According to ML-r2SCAN+rVV10 with HSE06 band edges, cubic CaO(100)/cubic InP(110), lattice match 2 has a VBM of CaO relative to InP of -1.42 eV.

At the ML-r2SCAN and r2SCAN+rVV10 level, SrP7 [#14] shows a static dielectric constant of 12.8.

At the ML-DFT-HSE06 level, P on Ge's site in GeSe2 [P21/c] (remark: further charges may be stable) shows a (0/-1) level relative to the valence band maximum of 1.77 eV.

At the ML model of a dielectric-dependent hybrid+SOC level, the LaScO3/SrHfO3 interface, pseudomorphic on K0.5Na0.5Ta0.5Nb0.5O3(001) (remark: this method failed a lab check) shows a VBM of LaScO3 relative to SrHfO3 of 0.55 eV.

According to ML-DFT-r2SCAN, the (010) surface of CsCa(NH2)3 [P21/c] (from the bulk band edges) has an ionization energy of 3.62 eV.

At the ML-r2SCAN with HSE06 band edges level, N on W's site in Sc3WN5 [C2/c] (remark: further charges may be stable) shows a (0/-1) level relative to the valence band maximum of 1.15 eV.

At the ML-DFT-r2SCAN level, a-W12Si24N6H58 (at.%, density 2.368 g/cm³) (remark: a learned potential made the glass) shows a static dielectric constant of 11.1.

According to ML-DFT-r2SCAN, Ca4Ta2Nb2Al3O12 [R-3m] has a shear modulus G of 105 GPa.

According to ML-r2SCAN+rVV10 with HSE06 band edges, the cubic ScPt(110)/cubic NaCl(100) interface (remark: this method failed a lab check) has an n-SBH of 1.60 eV.

At the ML-DFT (LDA) level, ScMn2GeC [#63] shows a B_0 of 184 GPa.

According to ML-HSE06+SOC, the In0.5Ga0.5As0.9375Sb0.0625/Al0.4375Ga0.5625As0.25Sb0.75 interface, pseudomorphic on GaSb(110) (remark: this method failed a lab check) has a VBM of In0.5Ga0.5As0.9375Sb0.0625 relative to Al0.4375Ga0.5625As0.25Sb0.75 of -0.16 eV.

According to ML-DFT-r2SCAN, Sc4AuSiC2 [#187] has a formation energy from the elements of -0.68 eV atom⁻¹.